# Values estimated by a neural network for materials that may not exist (not calculations)

1. Ag2Pb2O3 (space group I4/mmm): ML-HSE06 hybrid DFT predicted E_gap 1.38 eV
2. Ga2CuAg2N2O10 (space group P21/c), Ga diffusing interstitially, ion charge: 2, path: the easiest: ML-r2SCAN+rVV10 on a learned potential's paths migration barrier 0.80 eV
3. amorphous La0.5W0.17C0.19N0.14 (ρ = 2.335 g/cm³): ML-r2SCAN+rVV10 (remark: a learned potential made the glass) energy of formation -0.27 eV atom⁻¹
4. LaAlS2 (space group Pm): ML-HSE06 hybrid DFT predicted E_gap 0.50 eV
5. CaSc2S4 (space group Pnma), Cl at the S position: ML-r2SCAN with HSE06 band edges (remark: further charges may be stable) (+1/0) donor level above the valence band 2.23 eV
6. Ta2B contact to AlN (000-1): ML-r2SCAN with HSE06 band edges (remark: this method failed a lab check) φBn 1.93 eV
7. P-3m1 MgI2(0001) on I41/amd TiO2(112): ML-r2SCAN+rVV10 (remark: this method failed a lab check) ideal work of separation 0.19 J m-2
8. Mg3ZnO4 (space group Cm), Li on Mg's site: an ML model of the study of a defect (r2SCAN, against HSE06's band edges, with one trapped carrier's self-interaction removed) (remark: further charges may be stable) formation energy of the defect with the Fermi level at mid-gap, under growth conditions that favour it 0.56 eV
9. Sr5GeP2 (space group P212121): ML-r2SCAN meta-GGA isotopically pure average lattice thermal conductivity at 300 K (r2SCAN, BTE) 1.05 W m⁻¹ K⁻¹
10. Pt3AgZn4 (space group Pmmm): ML-HSE06 hybrid DFT predicted E_gap 0.00 eV
11. Na2UBr6 (space group P-31m): ML-r2SCAN+rVV10 (remark: without LO-TO splitting) top zone-centre optical mode 211 cm^-1
12. Ac2LaLi (space group Fm-3m): ML-r2SCAN meta-GGA predicted E_gap 0.00 eV
13. Hg5Se7 (space group C2/m), neutral vacant Se site, under selenium-rich conditions: ML-r2SCAN+rVV10 formation energy E_f 0.57 eV
14. Ba2BiSbO6 (10-14) [R-3]/Ta2O5 (111) [C2/c] stack: ML-r2SCAN+rVV10 (remark: this method failed a lab check) ideal work of separation 1.54 J m-2
15. a-Hf0.7Ga0.3O1.13N0.48/GaN: ML-r2SCAN with hybrid band edges (remark: a learned potential made the glass; this method failed a lab check) conduction-edge offset (Hf0.7Ga0.3O1.13N0.48 relative to GaN) 1.11 eV
16. K4NiSb2S8 (space group P-1): ML-HSE06 hybrid DFT predicted E_gap 2.85 eV